# Output of a DFT surrogate for real and hypothetical materials

PtIrCoMn (P1̄, #2) by ML-r²SCAN -> shear modulus 99 GPa
Ba4Sr6Ga15Ag4N3 (P-6m2) by ML-r²SCAN -> estimated band gap 0.00 eV
GaHg₂AgS₄ (I4̄, #82), point defect V(Hg)[0], mercury-rich environment by ML-r²SCAN -> defect formation energy 1.92 eV
SnS₃ (P3₁21, #152) by ML-r²SCAN+rVV10 -> mean lattice thermal conductivity with one isotope of each element at 300 K by the Boltzmann equation in r2SCAN 2.11 W/(m K)
non-crystalline Si₂₀.₉B₁₀.₄Sn₆O₄₉.₆N₁₃.₂ by ML-r²SCAN with HSE06's shift (remark: a learned potential made the glass; this method failed a lab check) -> estimated Tauc gap 4.38 eV
YAu4GaAl2 (R-3m), (11-20) surface by ML-r²SCAN -> work function 4.36 eV
Sr2B5O9(OH) (P21/c) by ML-r²SCANh (remark: without LO-TO splitting) -> top optical phonon 2890 cm⁻¹
amorphous gallium-bismuth-arsenic (68 at.% Ga, 15 at.% Bi and 17 at.% As) by ML-r²SCAN+D3 (remark: a learned potential made the glass) -> formation energy -0.37 eV/atom
P6₃/mmc BaNiO₃(112̄0) covered by Fm3̄m Ag(100) by ML-r²SCAN+rVV10 with HSE06 band edges (remark: this method failed a lab check) -> electron barrier 0.44 eV
Ti₄Zn₃MgO₁₂ (R3, #146), point defect V(O) by ML-HSE06 (remark: further charges may be stable) -> transition level above valence band (+1/0) 3.68 eV
Al₄Au₂Ca (Cmmm, #65) by ML-r²SCAN -> shear modulus 37.6 GPa
Pd₅B₂/Si(110) stack, with As segregation by ML-r²SCAN -> interface energy -0.05 J/m²
non-crystalline Si-Al-Ti-O (cation ratio Si:Al:Ti = 72:24:4) by ML-HSE06 (remark: a learned potential made the glass) -> estimated gap with tail states 4.90 eV
YK₂IO₆ (Fm3̄m, #225), point defect N(O) by ML-HSE06 (remark: further charges may be stable) -> transition level above valence band (0/-1) 2.64 eV
Cr(110)–NiSi(011) interface by ML-r²SCAN+rVV10 (remark: this method failed a lab check) -> work of separation 3.73 J/m²
Mg2Fe2B2Ir3W (P4/mbm) by ML-r²SCAN -> estimated band gap 0.00 eV